Values estimated by a neural network for materials that may not exist (not first-principles results).

ML h-BN/Mo (110) by ML-r2SCAN+rVV10 with HSE06 band edges (remark: this method failed a lab check) => Schottky barrier height for electrons 2.07 eV
Fe1 Si2 Sr1 (#11) by ML-r²SCAN => shear modulus of elasticity 52 GPa